# Estimates from a network trained on simulations for possibly hypothetical materials (not first-principles results)

Crystal  Method  n-type SBH [eV]
Tl(0001) deposited on SnO2-terminated cubic perovskite-type BaSnO3(001)  ML-r2SCAN+rVV10 with HSE06 band edges  -0.14
Bi(0001) on AlF3(01−12) (rhombohedral trifluoride structure)  ML-r2SCAN+rVV10 with HSE06 band edges  1.71
Ta(110) on BaSO4(001) (baryte structure)  ML-r2SCAN+rVV10 with HSE06 band edges  3.02
Pt3Sn(111) deposited on orthorhombic perovskite-type LaGaO3(010)  ML-r2SCAN+rVV10 with HSE06 band edges  3.26